| crystal | space group | case | method | remark | result |
|---|---|---|---|---|---|
| HfGdSbO6 | P4_2nm | - | ML-r2SCAN+U | - | bulk modulus K 188 GPa |
| Ni2CaO6 | P-31m | - | ML-r2SCANh | without LO-TO splitting | highest-frequency Γ mode without LO–TO splitting 729 cm^-1 |
| MnHf2Ge3 | R-3m | (11-23) surface plane | ML-r2SCAN | - | vacuum work function 4.29 eV |
| Ca5ZnSc4 | P4/mmm | - | ML-r2SCAN | - | heat of formation 0.06 eV/atom |
| a-Al2O3/Nb3W interface | - | - | ML-r2SCAN | a learned potential made the glass | unrelaxed W_ad 2.82 J/m2 |
| amorphous GeSbTe (atomic ratio Ge:Sb:Te = 15:44:41) | - | - | ML-r2SCAN+rVV10 | a learned potential made the glass | formation energy E_f 0.07 eV/atom |
| amorphous Si–Y–O–N (25.3 at.% Si, 18.3 at.% Y, 13 at.% O and 43.4 at.% N) | - | - | ML-r2SCAN with HSE06's shift | a learned potential made the glass; this method failed a lab check | predicted optical band gap E_g from the Tauc plot 3.90 eV |
| CoSi (001) (FeSi type)/Ni (111) interface | - | - | ML-r2SCAN+rVV10 | this method failed a lab check | work of separation (WoS) 4.07 J/m2 |
| amorphous Te–Al–Ti–O (24.5 at.% Te, 7.3 at.% Al, 2.8 at.% Ti and 65.5 at.% O) | - | - | ML-r2SCAN+rVV10 | a learned potential made the glass | dens. 5.00 g/cm3 |
| Y6Cu7Zn16 | Fm-3m | (331) surface | ML-PBEsol | - | surface energy γ 1.47 J/m2 |
| CuCd5LiGe2S10 | I-4 | (211) surface plane | an ML model of the study of adsorption in HSE06 (starting from r2SCAN's structures) | - | adsorption energy E_ads of S at the HSE06 level 0.31 eV |
| BiAlCo2Nb2 | I-42d | - | ML-r2SCANh | - | heat of formation -0.22 eV/atom |
| TiO (20-1) [C2/m]/Zn2SnO4 (010) [Imma] [spinel (110)] | - | - | ML-r2SCAN+rVV10 with HSE06 band edges | this method failed a lab check | n-type SBH -0.11 eV |
| BiAgBaSe3 | Cmcm | - | ML-r2SCAN and r2SCAN+rVV10 | - | high-frequency dielectric constant 10.0 |
| iridium (Ir) | Fm-3m | Mn in dilute solid solution | ML-r2SCAN | - | enthalpy of solution from the pure element -0.92 eV |
| Ni4Nb5Sb4 | I4/m | - | ML-r2SCAN | - | electron-phonon resistivity at 300 K 77 micro-ohm cm |
| YbFrTe2 | R-3m | - | ML-r2SCAN+rVV10 | - | predicted E_g 0.00 eV |
| LaB6 (111) (calcium hexaboride type)/Ru (0001) interface | - | - | ML-r2SCAN+rVV10 | this method failed a lab check | work of separation (WoS) 3.14 J/m2 |
| Al2Rh3Ti | Pmmm | - | ML-r2SCAN | - | heat of formation -1.04 eV/atom |
| Ni5Be3O8 | R-3m | - | ML-r2SCAN+U and HSE06 | - | static dielectric constant 9.8 |
| VH2 (110) [Fm-3m]/CdSe (10-10) [P6_3mc] | - | - | ML-r2SCAN+rVV10 with HSE06 band edges | this method failed a lab check | n-type SBH -0.01 eV |
| CaBi2/SiGe (110) interface | - | - | ML-r2SCAN with HSE06 band edges | this method failed a lab check | n-type SBH 0.81 eV |
| sodium tetrahydridoborate (NaBH4) | P4_2/nmc | Na-site Ca | ML-DD-RSH-CAM | further charges may be stable | (0/−) charge transition level above the VBM 8.85 eV |
| Cr3Sr2Si5 | Pm | (101) surface plane | ML-r2SCAN | - | surface energy γ 1.07 J/m2 |